Learned estimates of DFT results for real and hypothetical materials (not simulated directly):

Within ML-r2SCAN+rVV10 with HSE06 band edges, P41212 TeO2(101) on Fm-3m SrO(100) is found to have a valence offset (film less substrate) of -0.62 eV.
P1 Pt8 S2 [No. 12] was studied in ML-r²SCAN, where its bulk modulus equals 189 GPa.
Within ML-HSE06+SOC, In0.6875Ga0.3125As/GaAs0.4375Sb0.5625, coherently strained to (001)-oriented In0.6875Ga0.3125As (remark: this method failed a lab check) is found to have an electron barrier from the first layer into the second of 0.55 eV.
In0.375Al0.625Sb/In0.125Al0.875As0.125Sb0.875, coherently strained to (001)-oriented InAs was studied in ML-HSE06+SOC (remark: this method failed a lab check), where its hole barrier from the first layer into the second equals 0.28 eV.
Within ML-RPBE, a (01-14) slab of Mn3 Ni5 Sn4 [No. 164] is found to have an adsorption energy of N by RPBE of -0.12 eV.
Within ML-r²SCAN, H3 O1 Ru1 [No. 19] (T = 300 K) is found to have an isotopically pure lattice thermal conductivity of 10.7 W/(m K).
a-Zr-Si-Al (19 at.% Si and 18 at.% Al, balance Zr) was studied in ML-r²SCAN (remark: a learned potential made the glass), where its formation energy equals -0.43 eV/atom.
Within ML-r2SCAN+rVV10, Mg5 S7 Si1 Te1 Tl2 [No. 72] is found to have a hole mass of 1.03 m_e.
Within ML-r²SCAN, a-Ir-Fe-B-Ta (17 at.% Fe, 12 at.% B and 4 at.% Ta, balance Ir) (remark: a learned potential made the glass) is found to have a formation energy of -0.04 eV/atom.
an orthorhombic Ca2SnO4(010)/cubic GaN(110) stack was studied in ML-r2SCAN+rVV10 (remark: this method failed a lab check), where its work of separation equals 1.89 J/m².
an amorphous SiO2/HfO2 gate stack with 3.6×10¹⁴ cations/cm² in its 50% P–50% Yb oxide dipole layer was studied in ML-r²SCAN (remark: a learned potential made the glass; this method failed a lab check; the HfO2 is largely crystalline), where its threshold shift equals -0.230 V.
non-crystalline Se-Ba-As (13 at.% Ba and 5 at.% As, balance Se) was studied in ML-r2SCAN+rVV10 (remark: a learned potential made the glass), where its Young's modulus equals 16.0 GPa.
Within ML-r2SCAN+rVV10, a rock-salt MgO(100)/hexagonal SrIn2P2(0001) stack (remark: this method failed a lab check) is found to have a work of separation of 0.53 J/m².
Fm-3m Pt(100) on I-42d CuInSe2(110) was studied in ML-r2SCAN+rVV10 (remark: this method failed a lab check), where its work of separation equals 2.25 J/m².
Rh/F-terminated diamond(110) was studied in ML-r2SCAN with HSE06 band edges (remark: this method failed a lab check), where its electron barrier equals 1.36 eV.
MgFe3Pd2Rh2 [P6422] was studied in ML-r²SCAN, where its phonon-limited resistivity at 300 K equals 15.9 μΩ cm.
A (041) slab of Al1 Ta5 Zn2 [No. 55] was studied in an ML model of the study of adsorption in HSE06+D4 (starting from r2SCAN+rVV10's structures), where its adsorption energy of C by HSE06+D4 equals 0.57 eV.
The (11-1) surface of AgNpTe2 [P21/c] was studied in ML-r²SCAN, where its ionization energy equals 4.85 eV.
SrPtAs2O5 [P21/c] was studied in ML-r²SCAN, where its static permittivity equals 8.6.
Within ML-r²SCAN, Nb1 S2 Si1 [No. 186] is found to have a shear modulus of 28.7 GPa.
Within ML-r²SCAN, Fe and Ti on each other's sites in Fe1 Ge2 Ti6 [No. 189] (charge: 0) is found to have an energy to exchange two nearby atoms of 1.20 eV.
F6 K1 Mo1 Tl1 [No. 146] was studied in ML-r2SCAN and HSE06, where its electronic permittivity equals 2.39.
Within ML-r2SCAN+rVV10, a fcc Ag(111)/orthorhombic YGe3(010) stack (remark: this method failed a lab check) is found to have a work of separation of 2.17 J/m².
Within ML-HSE06, a (131) slab of ordered Ba0.25Sr0.75S [No. 65] (from the bulk band edges) is found to have an ionization energy of 5.07 eV.